Within ML-r2SCAN+D3, a-Ge₆Sb₇₃Se₂₁ (remark: a learned potential made the glass) is found to have a predicted band gap excluding tail states of 1.01 eV.
Within ML-HSE06, ZnBeTe2 in Pmn21 is found to have a predicted bandgap energy of 2.48 eV.